# Neural-network predictions for materials that may not exist (not simulated directly)

* NaSrLaF6 in P3: ML-hybrid DFT (HSE06) predicted E_gap 9.56 eV
* monoclinic Ga5In2Mg3N9 in P21, No. 4, absolute temperature 300 K: ML-DFT (r2SCAN) monoisotopic lattice thermal conductivity 46 W m-1 K-1
* Lu3AlO6 in R-3: ML-DFT (r2SCAN) κ_L (avg., isotopically pure, 300 K, r2SCAN-BTE) 12.3 W m-1 K-1
* amorphous Sb22Ga18Si15Te36S9: ML-r²SCAN+D3 (remark: a learned potential made the glass) energy of formation per atom -0.13 eV/atom
* trigonal WMoGaV9O29 in P-3, No. 147, absolute temperature 300 K: ML-r²SCAN+U monoisotopic lattice thermal conductivity 2.27 W m-1 K-1
* trigonal MgBr2(0001) on top of B3 BeTe(100), coincidence cell 2: ML-r²SCAN+rVV10 with HSE06 band edges barrier height for holes going from MgBr2 to BeTe -3.27 eV
* orthorhombic RuPb2O6 in Pnnm, No. 58, neutral V_O, O-rich growth conditions: ML-DFT (r2SCAN) E_form 1.51 eV
* tetragonal MnZr2Sb3 in P-4m2, No. 115: ML-DFT (r2SCAN) formation energy from the elements -0.58 eV/atom
* orthorhombic ZrAu2PtO5 in Pnma, No. 62: ML-DFT (r2SCAN) predicted E_gap 0.70 eV
* rhombohedral HgCaBr2 in R-3m, No. 166: ML-hybrid DFT (HSE06) predicted E_gap 3.91 eV
* a-La0.32Al0.31Ta0.21Si0.16Ox: an ML model of a learned potential mass density 5.30 g/cc
* hexagonal SnNi2AgTe2 in P63/mmc, No. 194: ML-DFT (r2SCAN) bulk modulus K 76 GPa
* monoclinic Sb in C2/m, No. 12, single platinum impurity atom: ML-r²SCAN+rVV10 solution energy relative to the elemental solute -0.19 eV
* monoclinic NbNaO3 in Pc, No. 7: ML-hybrid DFT (HSE06) predicted E_gap 3.95 eV
* Ga0.9375Al0.0625As/GaP0.625As0.375 heterojunction (substrate: GaAs(110)): ML-HSE06+SOC (remark: this method failed a lab check) barrier height for holes going from Al0.0625Ga0.9375As to GaAs0.375P0.625 0.16 eV
* amorphous Zn44Ge28W23In5 oxide: ML-r²SCAN+rVV10 (remark: a learned potential made the glass) ΔE_form -1.86 eV/atom